Calculated results with some random noise added

According to approximate HSE, an indium–magnesium defect pair (In_Hf–Mg_Hf) in monoclinic hafnium dioxide [P2_1/c, no. 14] (remark: the host may rearrange around In_Hf–Mg_Hf(+2); the host may rearrange around In_Hf–Mg_Hf(+1)) has a (2+/+) level relative to the valence band maximum of 0.15 eV. According to approximate HSE, Si on Hf's site next to a vacancy of O in HfZrO4 [Pc] (an ordered alloy) has a (0/-) level relative to the valence band maximum of 4.74 eV.